Machine-learning estimates, not calculations

ML-predicted r2SCAN+rVV10 run on Pm-3m SrTl(111)/P63/mmc WS2(0001) interface (remark: this method failed a lab check: work of separation) finished: ideal work of separation (W_sep) = 1.01 J m⁻²
ML-predicted r2SCAN+rVV10 run on P63/mmc La(0001)/I4/mmm Na2HgO2(001) interface (remark: this method failed a lab check: work of separation) finished: ideal work of separation (W_sep) = 3.82 J m⁻²
ML-predicted r2SCAN+rVV10 run on Pm-3m PaIr3(111)/F-43m AlAs(110) interface (remark: this method failed a lab check: work of separation) finished: ideal work of separation (W_sep) = 2.52 J m⁻²
ML-predicted r2SCAN+rVV10 run on Pnma Ru2Si(100)/Pnma PtSi(100) interface finished: ideal work of separation (W_sep) = 4.39 J m⁻²
ML-predicted r2SCAN+rVV10 run on Fm-3m K2SiF6(111)/P63/mmc BaAgSb(0001) interface finished: ideal work of separation (W_sep) = 0.38 J m⁻²
ML-predicted r2SCAN+rVV10 run on R-3m KTbS2(0001)/P-31m SrSb2O6(10-11) interface finished: ideal work of separation (W_sep) = 0.39 J m⁻²
ML-predicted r2SCAN+rVV10 run on Fm-3m Al(100) on Fm-3m ThN(111) finished: ideal work of separation (W_sep) = 2.69 J m⁻²
ML-predicted r2SCAN+rVV10 run on Fm-3m PtIn2(111)/P63/mmc Li3As(10-10) interface (remark: this method failed a lab check: work of separation) finished: ideal work of separation (W_sep) = 1.14 J m⁻²
ML-predicted r2SCAN+rVV10 run on P63/mmc Zr(0001)/P63/mcm Zr5Al3C(0001) interface finished: ideal work of separation (W_sep) = 3.85 J m⁻²
ML-predicted r2SCAN+rVV10 run on I41/a BaMoO4(001)/P4mm PbTiO3(100) interface finished: ideal work of separation (W_sep) = 1.22 J m⁻²
ML-predicted r2SCAN+rVV10 run on Fm-3m Pt(111)/Pm-3n Mo3Ge(111) interface finished: ideal work of separation (W_sep) = 4.97 J m⁻²
ML-predicted r2SCAN+rVV10 run on Fm-3m NdTe(100)/I-42d SiO2(110) interface (remark: this method failed a lab check: work of separation) finished: ideal work of separation (W_sep) = 1.6 J m⁻²